Surrogate-model predictions

{"formula": "β-Ga2O3", "case": "Li_Ga-V_Ga associate", "xc": "surrogate HSE06", "association energy ((Li_Ga–V_Ga)⁴⁻ from Li_Ga²⁻ + V_Ga²⁻, > 0 is attractive) [eV]": -0.81}